Surrogate-model predictions

Q: What does ML-r2SCAN give for Nb migration by the vacancy mechanism in SiC [P63mc] (4H, on Si's site, paired with a vacancy of Si, charge -2)?
A: The migration barrier is 3.37 eV.